Properties predicted by machine learning for possibly hypothetical materials

With ML-r2SCAN, we obtain for RaAl4Cu2Si2Te15 [I-4] (300 K) a frequency below which heat is carried (50%) of 20.5 cm-1.
With ML-r2SCAN, we obtain for the neodymium dysprosium iridium oxide Nd7DyIr8O24 [P2_1/c] (300 K) a frequency below which heat is carried (50%) of 55.9 cm-1.